interface of Al0.375Ga0.625As0.8125P0.1875 with Al0.1875Ga0.8125As0.8125Sb0.1875, strained to In0.5Ga0.5P (110) | ML-HSE06 + SOC (remark: this method failed a lab check) | VBO (first layer − the second layer) -0.48 eV
yttrium oxyorthogermanate (20-1) with a ruthenium aluminide (111) overlayer | ML-r2SCAN+rVV10 with HSE06 band edges (remark: this method failed a lab check) | n-type Schottky barrier 1.96 eV
ordered In0.125Ga0.875As (#216) | ML-HSE06 with spin-orbit coupling where it matters, averaged at 300 K, over all directions | direction-averaged hole mass from HSE06 0.39 mₑ
C11H9F2BO2 (P-1) | ML-r2SCAN+rVV10 | conduction-band effective mass 5.2 mₑ
Ag2CdSiSe3S (Cm), C on S's site | ML-r2SCAN+rVV10 with HSE06 band edges (remark: further charges may be stable) | (0/-) thermodynamic transition level above the valence band edge 0.60 eV
melt-quenched amorphous AlScOx (Al:Sc = 78:22) | ML-r2SCAN with HSE06's shift (remark: a learned potential made the glass; this method failed a lab check) | predicted optical gap E_opt from Tauc extrapolation 5.93 eV
a-SiO2/(Ca,Yb)O_x/a-HfO2 (Ca:Yb = 50:50 in the interlayer) | ML-DFT (r2SCAN) (remark: a learned potential made the glass; this method failed a lab check; the HfO2 is largely crystalline) | ΔV_th -0.602 V
Co2SnTe (#122), (110) facet, from the bulk band edges | ML-r2SCAN+rVV10 | valence band maximum below the vacuum level 4.72 eV
Mg2Cu on 6H-SiC(000-1) | ML-DFT (r2SCAN) | interface energy 1.44 J/m^2
Zr (#194), isolated Si solute atom | ML-DFT (r2SCAN) | ΔH_sol (elemental solute reference) -0.98 eV
crystalline Ag3MoC4 electrode on a-HfO2, with 4.5 interfacial O atoms per nm² | ML-DFT (r2SCAN) (remark: a learned potential made the glass) | unrelaxed interfacial separation energy per unit area 2.69 J/m^2
DyIrAl (#62), (210) facet | ML-DFT (r2SCAN) | surface energy σ 1.45 J/m^2
melt-quenched amorphous Sn0.39Si0.26In0.18Zn0.17Ox | ML-r2SCAN+rVV10 (remark: a learned potential made the glass) | elastic modulus (E) 100 GPa
NiGeN2 (#166) | ML-DFT (r2SCAN) (remark: without LO-TO splitting) | highest-frequency Γ mode without LO–TO splitting 661 cm^-1
Co10Si2SnIr5 (I4/mmm), (001) surface | ML-DFT (r2SCAN) | surface energy σ 1.86 J/m^2
Er2ReH10Pt2 (#225) | ML-DFT (r2SCAN) (remark: 4f levels left out) | predicted bandgap 0.00 eV